Ca4PdAl3 (Pmm2) / ML-r2SCAN / Drude plasma energy ħΩ_p 3.55 eV
Co₃Ru₂Y₃ (Cmcm) / ML-r2SCAN / Drude plasma energy ħΩ_p 2.10 eV
Be₄MnTi (F4̄3m) / ML-r2SCAN / Drude plasma energy ħΩ_p 2.83 eV
FeIrPt2 (Cmmm) / ML-r2SCAN / Drude plasma energy ħΩ_p 6.30 eV